ML-r2SCAN+rVV10 predicts that the (110) Ga1 La3 O6 surface [#36] has an E_vac − E_VBM of 4.99 eV. ML-r2SCAN+rVV10 gives the (110) Al3 C3 Sc1 surface [#62] a surface energy σ of 2.31 J/m2.